Machine-learning estimates for materials that may not exist:

Compound  Symmetry  Case  Method  Remark  Result
SnAlScO₅  No. 4  -  ML-r2SCAN meta-GGA  -  mean electron mass 0.5 m_e
ZnInFe₂Te₂S₂  No. 5  -  ML-r2SCAN and r2SCAN+rVV10  -  static permittivity 12
MnSrPF  No. 129  -  ML-r2SCAN and HSE06  -  static permittivity 12
TiLiKO₃(310) surface  No. 63  -  ML-r2SCAN meta-GGA  -  ionization energy 5.2 eV
MgTe(10-10) surface  No. 186  from the bulk band edges  ML-HSE06 hybrid DFT  -  ionization energy 6.5 eV
amorphous Si66Mg34 oxynitride with 37% N  -  -  ML-r2SCAN meta-GGA  a learned potential made the glass  formation energy -2.2 eV/atom
Ga₂AsSb(001) covered by Bi  -  -  ML-r2SCAN meta-GGA  -  interface energy 0.5 J/m²
HfMnCu₂S₄  No. 121  -  ML-r2SCAN+rVV10  -  mean lattice thermal conductivity with one isotope of each element at 300 K by the Boltzmann equation in r2SCAN 3.1 W/(m K)
NdAg3Pb  I4mm  -  ML-r2SCAN meta-GGA  4f levels left out  estimated band gap 0.0 eV
SnCa₂O₄  No. 227  -  ML-r2SCAN+U  without LO-TO splitting  top optical phonon 661 cm-1
RaSn2Cl6  C2/m  -  ML-r2SCAN+rVV10  -  estimated band gap 3.4 eV
Al host with Zr solute at T = 650 K  -  -  ML-r2SCAN meta-GGA  -  free energy of segregation to grain boundaries -0.4 eV
cubic CuI(110)/KF(100) heterostructure  -  -  ML-r2SCAN+rVV10 with HSE06 band edges  -  valence offset (film less substrate) 2.9 eV
BiMg₄Ge₃  No. 121  -  ML-r2SCAN meta-GGA  -  estimated band gap 0.0 eV
ordered In₀.₅Ga₀.₅Sb(111) surface  No. 60  from the bulk band edges  ML-r2SCAN+rVV10  -  ionization energy 4.5 eV
Co5Cu3Ge6H6Cl2O22  P-1  -  ML-r2SCAN+U and HSE06  -  static permittivity 7
Ca6NiGa2  Immm  neutral Ca vacancy, Ca-rich  ML-r2SCAN meta-GGA  -  defect formation energy 1.2 eV
Sb₂Se₃(100)/cubic LaAlO₃(100) heterostructure  -  -  ML-r2SCAN+rVV10 with HSE06 band edges  -  valence offset (film less substrate) 1.8 eV
Ca7NiIr4  P4/mmm  -  ML-r2SCAN meta-GGA  -  bulk modulus 56 GPa
AlInCdS₄  No. 82  -  ML-r2SCANh  without LO-TO splitting  top optical phonon 438 cm-1
NaNi3H6  C2/m  (100) surface  ML-r2SCAN meta-GGA  -  work function 3.2 eV
Pb4La2O7  P-1  (1-20) surface, from the bulk band edges  ML-HSE06 hybrid DFT  -  ionization energy 5.2 eV
GaInS₃  No. 158  -  ML-r2SCAN and r2SCAN+rVV10  -  static permittivity 11
Ir(111) on C(110) (diamond structure)  -  -  ML-r2SCAN+rVV10 with HSE06 band edges  -  electron barrier 4.1 eV